Estimated by a model fitted to DFT

We ran ML-estimated r²SCAN+rVV10 on Ag(111) with a VN(100) overlayer and found that its work of separation is 1.28 J m⁻².
When Hf$_2$Ge(101) with a Hf$_3$AlN(010) overlayer is calculated with ML-estimated r²SCAN+rVV10, the work of separation is 3.88 J m⁻².
We ran ML-estimated r²SCAN+rVV10 on MgF$_2$(110) with a NdSb(100) overlayer (remark: this method failed a lab check: work of separation) and found that its work of separation is 0.49 J m⁻².
When a cubic RuAl(100)/cubic Rb2PtCl6(110) junction is calculated with ML-estimated r²SCAN+rVV10 (remark: this method failed a lab check: work of separation), the work of separation is 1.62 J m⁻².